{"compound": "Cu2AuSi (copper gold silicide)", "space_group": "Pmm2, orthorhombic", "method": "ML-DFT-r2SCAN", "enthalpy of formation [eV per atom]": 0.0}
{"compound": "Cl4 Gd1 H2 U1", "space_group": "R3m, rhombohedral", "method": "ML-r2SCAN+rVV10", "enthalpy of formation [eV per atom]": -1.9}
{"compound": "intermetallic Sc5Ni4Zn", "space_group": "P4/mmm, tetragonal", "method": "ML-DFT-r2SCAN", "enthalpy of formation [eV per atom]": -0.5}
{"compound": "AlPSe4", "space_group": "I-4", "method": "ML-DFT-r2SCAN", "enthalpy of formation [eV per atom]": -0.5}
{"compound": "intermetallic TiCuAg6", "space_group": "P4/mmm, tetragonal", "method": "ML-DFT-r2SCAN", "enthalpy of formation [eV per atom]": 0.1}
{"compound": "YNa2P9", "space_group": "P1", "method": "ML-DFT-HSE06", "enthalpy of formation [eV per atom]": -0.5}
{"compound": "Cs3B7O12", "space_group": "R3m", "method": "ML-DFT-r2SCAN", "enthalpy of formation [eV per atom]": -2.6}
{"compound": "Cu1 Ga1 N4 Sn2 Zr1", "space_group": "P2_1, monoclinic", "method": "ML-r2SCAN+rVV10", "enthalpy of formation [eV per atom]": -0.5}
{"compound": "Ba7SrPt8Te8S48", "space_group": "P312", "method": "ML-r2SCANh", "enthalpy of formation [eV per atom]": -0.8}
{"compound": "FeCr3Te6 (iron chromium telluride)", "space_group": "P-31c, trigonal", "method": "ML-DFT-r2SCAN", "enthalpy of formation [eV per atom]": -0.3}
{"compound": "Nd4 O4 S3", "space_group": "Amm2, orthorhombic", "method": "ML-DFT-r2SCAN", "enthalpy of formation [eV per atom]": -3.1}
{"compound": "Hg2 Ni1 Se2 Si1", "space_group": "P1, triclinic", "method": "ML-r2SCAN+rVV10", "enthalpy of formation [eV per atom]": -0.2}
{"compound": "Zr3VMg4Ge4 (zirconium vanadium magnesium germanide)", "space_group": "P-43m, cubic", "method": "ML-DFT-r2SCAN", "enthalpy of formation [eV per atom]": -0.4}
{"compound": "Mg14SnVO16", "space_group": "P4/mmm", "method": "ML-r2SCAN+U", "enthalpy of formation [eV per atom]": -2.8}
{"compound": "NaBi5Ta4O18 (sodium bismuth tantalum oxide)", "space_group": "Cm, monoclinic", "method": "ML-DFT-r2SCAN", "enthalpy of formation [eV per atom]": -2.3}
{"compound": "Au4 O4 Se1 Zr3", "space_group": "Cmcm, orthorhombic", "method": "ML-DFT-r2SCAN", "enthalpy of formation [eV per atom]": -2.1}